# Output of a DFT surrogate for real and hypothetical materials

Q: What does ML-r2SCAN+rVV10 give for NiAl(110) bonded to IrO2(100) (remark: this method failed a lab check)?
A: The work of separation W_sep is 3.50 J m⁻².

Q: What does ML-r2SCAN+rVV10 give for Pb(111) bonded to C-terminated Ti3AlC(001) (remark: this method failed a lab check)?
A: The work of separation W_sep is 1.49 J m⁻².